Surrogate-model predictions

Crystal & Symmetry & Case & Functional & Remark & Result \\
\hline
quartz-type GeO2 & - & S on O's site next to Sn on Ge's site & estimated HSE06 & - & equilibrium binding energy at mid-gap 0.22 eV \\
α-quartz SiO2 & - & complex of the Li-on-Si substitution and B on the Si sublattice at nearest-neighbour separation & surrogate HSE06 & - & equilibrium binding energy at mid-gap 0.01 eV \\
cubic BN & - & extra, interstitial B atom beside W replacing a B atom & ML-HSE06 & - & binding energy (attraction positive) for W_B(+1) + B_i(+1) → W_B–B_i(+2) 0.36 eV \\
cubic Y2O3 & Ia-3 & Li_i interstitial beside P at an Y site & surrogate HSE06 & - & binding energy (positive if they attract) (P_Y(-2) + Li_i(+1) → P_Y–Li_i(-1)) 1.45 eV \\
rhombohedral LaAlO3 & R-3c & Zn_La substitutional defect next to Be substituting for Al & estimated HSE06 & shallow levels aren't counted & transition level for +1/0 relative to the VBM 0.58 eV \\
CaF2 & Fm-3m & sulfur hopping via vacancies, fluorite-type, on F's site, paired with a vacancy of F, charge 0 & ML-predicted r2SCAN & - & energy barrier for diffusion (excluding formation) 1.81 eV \\
SrTiO3 & I4/mcm & interstitial Ni diffusion, tetragonal, charge +3 & estimated HSE06 & - & migration energy 1.99 eV \\
bixbyite In2O3 & - & first-neighbour pair formed by F at a site normally held by O and a single Re atom replacing In & ML-HSE06 & shallow levels aren't counted & thermodynamic charge transition level (+5/+4) from the valence band 0.99 eV \\
zinc-blende InP & - & nearest-neighbour pair of the Se_P substitutional defect and Te substituting for P & surrogate HSE06 & - & fixed-charge binding energy (q = +2) -0.32 eV \\
Cu2O & Pn-3m & migration of interstitial N, cuprite, charge -1 & ML-estimated r2SCAN & - & kinetic barrier to long-range diffusion 0.8 eV \\
wurtzite GaN & - & complex of phosphorus in place of one nitrogen atom and tungsten at a gallium site & surrogate HSE06 & - & energy lowering upon pairing, P_N(0) + W_Ga(0) → P_N–W_Ga(0) 0.56 eV \\
InGaZnO4 & P2/m & La_Ga-Ta_Ga complex, an ordered alloy & ML-predicted HSE06 & - & neutral-state association energy 0.22 eV \\
zinc-blende GaAs & - & one Se atom in place of a host As atom with an interstitial K atom as its nearest neighbour & ML-predicted HSE06 & - & binding energy (positive if they attract) (Se_As(+1) + K_i(+1) + 2 e⁻ → Se_As–K_i(0)) -0.07 eV \\
Ga2O3 & - & +2 state of W_i, β-phase & ML-predicted r2SCAN & - & migration barrier 1.26 eV \\
NiSi2 & Fm-3m & Na_Ni–V_Ni pair, fluorite-type & ML-predicted r2SCAN & - & migration barrier 3.55 eV \\
zinc-blende BAs & - & Cd_B-Sr_B complex & estimated HSE06 & - & charge-conserving binding energy for Cd_B(-1) + Sr_B(0) → Cd_B–Sr_B(-1) 0.33 eV \\
wurtzite AlN & P63mc & extra N atom between lattice sites as a nearest neighbour of Ca substituting for Al & ML-predicted HSE06 & - & association energy for Ca_Al(0) + N_i(+1) → Ca_Al–N_i(+1) 1.24 eV \\
tetragonal SnO & - & Al substituting for Sn paired with substitutional C on the Sn sublattice & ML-predicted HSE06 & - & binding energy of the neutral pair 0.4 eV \\
germanium & - & C atom occupying a Ge site next to a Sb atom occupying a Ge site & surrogate HSE06 & - & equilibrium binding energy at the valence band's top -0.05 eV \\
hexagonal La2O3 & - & aluminum replacing a lanthanum atom next to an extra, interstitial lanthanum atom & ML-estimated HSE06 & shallow levels aren't counted & thermodynamic charge transition level (0/-1) from the valence band 4.94 eV \\
ZrN & - & N-site K with an adjacent N vacancy, rock-salt & ML-predicted r2SCAN & - & activation energy for migration 3.29 eV \\
SnO2 & - & Cr interstitial, q = +2, rutile & surrogate r2SCAN & - & hopping barrier for long-range diffusion 0.76 eV \\
ZnTe & F-43m & Zr_Zn-Na_i pair & ML-HSE06 & - & binding energy, neutral complex from neutral partners 0.22 eV \\
zinc-blende AlAs & - & Te on As's site next to interstitial Cu & ML-estimated HSE06 & - & fixed-charge binding energy (q = +2) -0.32 eV \\
orthorhombic Si2N2O & - & substitutional Li on the Si site and the Ga-on-O substitution on neighbouring sites & ML-estimated HSE06 & shallow levels aren't counted & (-1/-2) level measured from the valence band maximum 3.74 eV \\
polar orthorhombic HfO2 & - & first-neighbour pair formed by Sc on the Hf sublattice and substitutional Si on the Hf site & ML-predicted HSE06 & - & binding energy in the neutral charge state 0.62 eV \\
2H-MoS2 & P63/mmc & C at a S site next to Hf in place of one Mo atom & surrogate HSE06 & - & binding energy in the neutral charge state 0.6 eV \\
Ti & - & O on the Ti site paired with a Ti vacancy, hcp & ML-estimated r2SCAN & - & migration barrier 1.22 eV \\
wurtzite ZnO & - & Sb on Zn's site next to interstitial Zn & surrogate HSE06 & - & binding energy (positive if they attract) (Fermi level at the valence band's top) -2.52 eV \\
α-Al2O3 & - & P_O-Cu_i pair & ML-predicted HSE06 & - & energy gain upon P_O(+1) + Cu_i(+2) → P_O–Cu_i(+3) 0.17 eV \\
4H-SiC & P63mc & nearest-neighbour configuration of the N_i defect and the Se-on-C substitution & surrogate HSE06 & - & fixed-charge binding energy (q = -1) 0.44 eV \\
zinc-blende CdTe & F-43m & V_Cd vacancy paired with a Li interstitial & ML-estimated HSE06 & shallow levels aren't counted & ε(+1/-1) − E_V 0.22 eV \\